These calculated values have been blurred a little, so none is exact.

For a pair made of germanium substituting for gallium and carbon substituting for oxygen in monoclinic Ga₂O₃, the metastable transition level (+4/+3) below E_c at the approximate HSE06 hybrid DFT level of theory is about 2.66 eV.
Result for Pbcn W2C(010) on R-3m Ti8C5(0001), approximate r2SCAN+rVV10 level, ideal work of separation: about 5.39 J/m².
In the approximate HSE06 hybrid DFT description of N incorporated on Ge or Si sites at the boundary between the Si₀.₇₅Ge₀.₂₅ layer and the underlying Si(110) (1.19×10¹⁴ per cm²) (remark: another sort of site lies lower; the alloy is an ordered stand-in), the E_seg (relative to bulk Si₀.₇₅Ge₀.₂₅) is about 0.01 eV.
What does approximate HSE06 hybrid DFT give for the three-dimensional migration energy of vacancy-mediated gallium diffusion on the zinc sublattice in zincblende ZnSe (F4̄3m, No. 216, q=-1)? about 1.70 eV.
Density functional theory with approximate HSE06 hybrid DFT puts the binding energy E_b (E_F at midgap, energy released on pairing) for a pair made of tantalum substituting for zirconium and strontium substituting for zirconium in monoclinic ZrO₂ at about 0.8 eV.
This section concerns a pair made of the hafnium vacancy and fluorine substituting for oxygen in monoclinic HfO₂ (P2₁/c, No. 14), whose minimum energy found with respect to the nearest pair for charge -3 and defect–defect distance 4.28 Å in approximate r2SCAN meta-GGA is about 1.17 eV.
Our approximate HSE06 hybrid DFT estimate of the metastable double donor level (+2/+1) above E_v for a pair made of molybdenum substituting for indium and carbon substituting for oxygen in bixbyite In₂O₃ (remark: a level of C_O–Mo_In may be missing) is 2.12 eV.
The approximate HSE06 hybrid DFT binding energy E_b (E_F at midgap, energy released on pairing) for a pair made of fluorine substituting for oxygen and aluminum substituting for hafnium in monoclinic ZrHfO₄ (Pc, No. 7, an ordered alloy) is 0.74 eV.
